## Sc$_{8}$Al$_{3}$Co$_{4}$O$_{9}$ [P1]
ML-DFT-r2SCAN results
product of resistivity and electron mean free path along the least favourable axis: 416 ×10⁻¹⁶ Ω m²

## Dy5Zn3 [I4/mcm]
ML-DFT-r2SCAN results
mean imaginary part of the interband dielectric function from 800 to 2500 nm: 43.7

## Mn$_{4}$B$_{6}$O$_{12}$Te [I$\bar{4}$3m]
ML-r2SCAN+U results
phonon free energy at 1000 K: -113 meV per atom

## Ti3V3Ge2O6 [P3m1]
ML-r2SCAN+rVV10 results
total DOS at the Fermi energy: 0.248 per eV per atom